However they are worded, all statements below give machine-learned estimates of the named method's results, not calculations or measurements. Some random noise has been added.

The entry for Cl at the N position next to In at the Al position in wurtzite aluminium nitride records the ML-predicted HSE binding energy (positive if they attract) (between neutral defects) as 1.3 eV.
Density functional theory with ML-predicted HSE puts the binding energy (positive if they attract) (between neutral defects) for Sr on Cu's site next to interstitial Sc in Cu2O (Pn-3m) at about 1.11 eV.
The ML-predicted HSE Eb (positive = bound) for neutral defects for the Fe_{Ge}-Fe_{Ge} complex in diamond-cubic Ge is 1.0 eV.
The entry for Mg on Si's site next to interstitial B in zinc-blende SiGe (F-43m, an ordered alloy) records the ML-predicted HSE association energy (energy released on pairing) for neutral defects as 1.6 eV.
According to ML-predicted r²SCAN, the interfacial segregation energy (energy at the preferred interface site, taking the semiconductor interior as zero) for the Nb2O5/Si(001) interface with one O atom in an interstitial position (remark: an idealized interface; a learned potential made the glass) equals about -1.4 eV.
The interstitial binding energy (relative to the existing neutral cluster and a distant neutral interstitial, positive if bound) that ML-predicted HSE assigns to the Mn_i defect held at a vacancy with one Se on neighbouring lattice sites in diamond-cubic germanium is 3.2 eV.
System: a substitutional Te atom in the interfacial region of Al2Si2O7/Ge(001) (remark: an idealized interface; a learned potential made the glass); functional: ML-predicted r²SCAN; best-site segregation energy (interface minus semiconductor interior): -2.3 eV.
Checked the ML-predicted HSE binding energy for neutral defects (isolated defects minus complex) for the complex formed by Ca at the B position and Fe at the B position in boron nitride (F-43m) and got 0.1 eV.
Note on Hf on B's site next to interstitial Cr in h-BN (P63/mmc): pairing energy (energy released on pairing) for neutral pair from neutral constituents with ML-predicted HSE is 1.41 eV.
The short answer is that the ML-predicted r²SCAN interfacial segregation energy (energy at the preferred interface site, taking the semiconductor interior as zero) for substitutional Zn on the Si site at the interface that Si(110) forms with NiB (remark: an idealized interface) is about -2.0 eV.
Within the ML-predicted HSE approximation, the pairing energy for neutral pair from neutral constituents (energy cost of separating the pair) for N on P's site next to interstitial F in zinc-blende InP (F-43m) takes the value 1.24 eV.
At the ML-predicted HSE level, the pair binding energy (energy cost of separating the pair) for neutral defects for a copper interstitial adjacent to a cobalt interstitial in hafnon (HfSiO4) is about 0.6 eV.
For substitutional Na on the Mo site and Ni at a site normally held by Mo side by side in 1L-MoSe2 (remark: all defects neutral), the binding energy at the ML-predicted HSE level of theory is 0.9 eV.
ML-predicted r²SCAN predicts the segregation energy (dopant energy at the best interface site minus that inside the semiconductor) for Ag at an interstitial site where NbGe2 meets Si(001) (remark: an idealized interface) to be -2.25 eV.
Method: ML-predicted r²SCAN+rVV10; property: separation energy per unit area (after relaxation, impurity kept on the side that minimizes the energy); structure: CuZn(110) bonded to TaSi2(11-21) with Mg at 6.9 atoms per nm² in between (remark: this method has passed no lab check, and failed one on pairs that react); value: 2.3 J m⁻².
